Surrogate-model predictions

ML-predicted r2SCAN+rVV10 run on C15 YRh2 (110) deposited on hexagonal Ta3AlC2 (0001) finished: work of separation = 4.8 J m-2
ML-predicted r2SCAN+rVV10 run on Pm-3m Ti3InN(100) on P4/nmm SnO(001) (remark: this method failed a lab check: work of separation) finished: work of separation = 1 J m-2
ML-predicted r2SCAN+rVV10 run on P63mc CdS(11-20) on P213 RuSi(110) finished: work of separation = 1.4 J m-2
ML-predicted r2SCAN+rVV10 run on Zr-terminated SrZrO3 (101) covered by Ru (0001) (remark: this method failed a lab check: a work of adhesion's change between two substrates) finished: work of separation = 1.6 J m-2
ML-predicted r2SCAN+rVV10 run on cubic MgAg (100) deposited on cubic YB6 (110) finished: work of separation = 2.2 J m-2
ML-predicted r2SCAN+rVV10 run on α-Cr2O3 (0001) deposited on rhombohedral AlF3 (10-11) finished: work of separation = 1.1 J m-2
ML-predicted r2SCAN+rVV10 run on tetragonal PdSe (001) deposited on monoclinic Al2O3 (100) finished: work of separation = 0.4 J m-2
ML-predicted r2SCAN+rVV10 run on WB (110) covered by Ag (001) (remark: this method has passed no lab check, and failed one on pairs that react) finished: work of separation = 2.2 J m-2
ML-predicted r2SCAN+rVV10 run on R-3m NaTmS2(0001) on P-31m InSiTe3(0001) finished: work of separation = 0.3 J m-2
ML-predicted r2SCAN+rVV10 run on fcc Au (111) deposited on rhombohedral BaTiO3 (11-20) (remark: this method failed a lab check: work of separation) finished: work of separation = 0.7 J m-2
ML-predicted r2SCAN+rVV10 run on cubic Fe (100) deposited on rutile RuO2 (110) finished: work of separation = 3.2 J m-2
ML-predicted r2SCAN+rVV10 run on R32 Ni3Se2(11-20) on I41/amd Mo2N(001) finished: work of separation = 3.2 J m-2
ML-predicted r2SCAN+rVV10 run on tetragonal Nb4N5 (100) deposited on orthorhombic YSi (001) finished: work of separation = 2 J m-2
ML-predicted r2SCAN+rVV10 run on hexagonal YGa2 (11-20) deposited on cubic Mo3Ge (111) finished: work of separation = 3.7 J m-2
ML-predicted r2SCAN+rVV10 run on CuAu(101) on AlN(11−20) (wurtzite structure) (remark: this method failed its lab check) finished: work of separation = 1.8 J m-2
ML-predicted r2SCAN+rVV10 run on bcc Li (110) deposited on orthorhombic Fe3Al2Si4 (021) finished: work of separation = 2.3 J m-2
ML-predicted r2SCAN+rVV10 run on orthorhombic SrSn (001) deposited on γ′-Cu3Al (021) finished: work of separation = 1.6 J m-2
ML-predicted r2SCAN+rVV10 run on SnO2 (101) covered by Al (111) (remark: this method failed a lab check: a work of adhesion's change between two substrates) finished: work of separation = 3.5 J m-2
ML-predicted r2SCAN+rVV10 run on tetragonal Cu2ZnGeS4 (001) deposited on rock-salt NdN (100) finished: work of separation = 1.4 J m-2
ML-predicted r2SCAN+rVV10 run on tetragonal CuMnAs (100) deposited on cubic ZnSe (110) (remark: this method failed a lab check: work of separation) finished: work of separation = 0.7 J m-2
ML-predicted r2SCAN+rVV10 run on cubic Fe (111) deposited on orthorhombic Ag2BaSnS4 (010) (remark: this method failed a lab check: work of separation) finished: work of separation = 2 J m-2
ML-predicted r2SCAN+rVV10 run on P21/m ZrSe3(001) on F-43m GaSb(110) finished: work of separation = 0.2 J m-2
ML-predicted r2SCAN+rVV10 run on Im-3m K(111) on P63/mmc Sm(0001) finished: work of separation = 0.6 J m-2
ML-predicted r2SCAN+rVV10 run on B2 TiRe (100) deposited on cubic K2PtCl6 (100) (remark: this method failed a lab check: work of separation) finished: work of separation = 0.9 J m-2
ML-predicted r2SCAN+rVV10 run on monoclinic Ni3Sn4 (100) deposited on cubic NdSe (100) finished: work of separation = 2 J m-2
ML-predicted r2SCAN+rVV10 run on rock-salt PaN (111) deposited on cubic SrO (100) (remark: this method failed a lab check: work of separation) finished: work of separation = 1.1 J m-2
ML-predicted r2SCAN+rVV10 run on CsCl-type SmRh (110) deposited on tetragonal Hf3Ge2 (100) finished: work of separation = 3.1 J m-2
ML-predicted r2SCAN+rVV10 run on anti-ThCr2Si2-type La2BiO2 (101) deposited on rhombohedral RbTbSe2 (0001) (remark: this method failed a lab check: work of separation) finished: work of separation = 0.5 J m-2
ML-predicted r2SCAN+rVV10 run on hexagonal Ru (10-10) deposited on orthorhombic RuAs2 (001) (remark: this method failed a lab check: work of separation) finished: work of separation = 3.6 J m-2
ML-predicted r2SCAN+rVV10 run on S-terminated Ti2SC (0001) covered by Cu (001) (remark: this method has passed no lab check, and failed one on pairs that react) finished: work of separation = 2.1 J m-2
ML-predicted r2SCAN+rVV10 run on CsCl-type HoHg (100) deposited on NaTl-type LiGa (111) finished: work of separation = 1.8 J m-2
ML-predicted r2SCAN+rVV10 run on tetragonal W2B (211) deposited on cubic CuI (110) (remark: this method failed a lab check: work of separation) finished: work of separation = 1.6 J m-2